Na2SO3 [P21/c, No. 14], Na vacancy migration, ion charge: 1, path: the easiest by ML-r2SCAN on a learned potential's paths => diffusion energy barrier 0.43 eV
a-TiHfCu (atomic ratio Ti:Hf:Cu = 58:25:17) by ML-r²SCAN (remark: a learned potential made the glass) => per-atom formation energy 0.05 eV/atom
KAcN2H2 [Cm] by ML-r²SCAN => electronic dielectric permittivity εel (r2SCAN meta-GGA) 4.14
Zn24Ni2Ag3Pt4 [C2/m, No. 12], neutral V_Ag, μ_Ag at the Ag-rich limit by ML-r²SCAN => defect formation enthalpy ΔHf 0.52 eV